Formula & Space group & System & Method & Remark & Result \\
\hline
ZnCdSe (Zn content 37.5%)–InGaAs (In content 37.5%) heterointerface, coherently strained to (001)-oriented GaSb & - & - & ML-HSE06 with spin–orbit coupling & this method failed a lab check & VBM of Zn0.375Cd0.625Se relative to In0.375Ga0.625As -0.9 eV \\
non-crystalline Si–Ca–O–N (30.3 at.% Si, 9.1 at.% Ca, 42.4 at.% O and 18.2 at.% N) & - & - & ML-DFT (r2SCAN) & a learned potential made the glass & static dielectric constant ε0 8 \\
NdNiGe3 & Cmmm, No. 65 & interstitial germanium (Ge(i)) diffusion, path: the easiest & ML-r²SCAN on a learned potential's paths & - & activation barrier for hopping 0.3 eV \\
ScIr3Ga2 & P4/mmm & - & ML-DFT (r2SCAN) & - & G 87 GPa \\
Sn2Ni & I4/mmm, No. 139 & interstitial tin (Sn(i)) diffusion, path: the easiest & ML-r²SCAN on a learned potential's paths & - & activation barrier for hopping 0.1 eV \\
PrMoO4 & C2/c, No. 15 & (1 1 0) slab, from the bulk band edges & ML-hybrid DFT (HSE06) & 4f levels left out & valence band maximum below the vacuum level 3.5 eV \\
interface between Co(0001) and FeSi-type CoSi(001) & - & - & ML-r²SCAN+rVV10 & this method failed a lab check & work of interfacial separation per unit area 3.9 J/m2 \\
Fm-3m Al(111) on Cmcm SnSe(010) & - & - & ML-r²SCAN+rVV10 with HSE06 band edges & this method failed a lab check & n-type Schottky barrier 0.1 eV \\
PdO2 & R32, No. 155 & - & ML-DFT (r2SCAN) & - & electron band mass 1.3 m_0 \\
HfCuCd2 & I4/mmm, No. 139 & - & ML-DFT-PBEsol & - & estimated bandgap 0.0 eV \\
CaRhO4 & Pbcn, No. 60 & (1 1 1) slab & ML-DFT (r2SCAN) & - & valence band maximum below the vacuum level 6.1 eV \\
TaSbN2 & R-3m, No. 166 & - & ML-r²SCAN+rVV10 & - & G 66 GPa \\
Fe(110) on YAlO3(001) (orthorhombic perovskite structure) & - & - & ML-r²SCAN+rVV10 with HSE06 band edges & - & n-type Schottky barrier 3.2 eV \\
Y2Au2Pb & P42/mnm, No. 136 & Au–Pb antisite pair, charge: 0 & ML-DFT (r2SCAN) & - & antisite pair formation energy (nearby sites) 1.2 eV \\
Tl2GeSe2S & C2/m, No. 12 & - & ML-r²SCAN+rVV10 & - & B0 21 GPa \\
Hf2ON2 & Ibca, No. 73 & sulfur at an interstitial site (S(i)) & an ML model of the study of a defect (r²SCAN, against HSE06's band edges) & further charges may be stable & ΔHf of the defect at EF = E_VBM + Eg/2 in its most favorable growth limit 4.4 eV \\
CdZr4N3 & P63/mmc, No. 194 & - & ML-DFT (r2SCAN) & - & estimated bandgap 0.0 eV \\
AlO2 & I4/mmm, No. 139 & - & an ML model of an optimally tuned hybrid with spin-orbit coupling & - & estimated bandgap 6.9 eV \\
Sc3Ti5Ni8 & Pm-3m, No. 221 & - & ML-DFT (r2SCAN) & - & unscreened plasma frequency 4.4 eV \\
HgBe3Te4 & P-43m, No. 215 & beryllium monovacancy (VBe) & ML-r²SCAN with HSE06 band edges & further charges may be stable & (0/−1) charge transition level above the VBM 0.2 eV \\
K3CuSi2Ir2O8 & I-42m & - & ML-DFT (r2SCAN) & - & B0 84 GPa \\
CuPd(110) on BaWO4(001) (scheelite structure) & - & - & ML-r²SCAN+rVV10 with HSE06 band edges & - & n-type Schottky barrier 2.4 eV \\
ReRh on amorphous ZrO2 & - & - & ML-DFT (r2SCAN) & a learned potential made the glass; this method failed a lab check & eWF 4.5 eV \\
amorphous SiO2/HfO2 with an oxide layer of 75% Th and 25% Lu & - & - & ML-DFT (r2SCAN) & a learned potential made the glass; this method failed a lab check; the HfO2 is largely crystalline & ΔVth -0.33 V \\
SmDyO3 & Pnma, No. 62 & - & ML-DFT (r2SCAN) & - & effective mass (holes) 1.7 m_0 \\
Sc5PdIn4 & P4/mmm, No. 123 & - & ML-DFT (r2SCAN) & - & unscreened plasma frequency 3.5 eV \\
Mg8RhBi2 & C2/m & - & ML-DFT (r2SCAN) & - & unscreened plasma frequency 3.7 eV \\
RbLaZrSnSe6 & P-31m, No. 162 & - & ML-DFT (r2SCAN) & - & G 10 GPa \\
cubic ScPt3(111)/orthorhombic ZrTe5(010) junction & - & - & ML-r²SCAN+rVV10 & this method failed a lab check & interface separation energy 1.2 J/m2 \\
LaCr2 & Fd-3m, No. 227 & chromium diffusion via vacancies, path: the easiest & ML-r²SCAN on a learned potential's paths & - & activation barrier for hopping 0.6 eV \\
Ti2CrZn & P-3m1, No. 164 & - & ML-DFT (r2SCAN) & - & unscreened plasma frequency 2.9 eV \\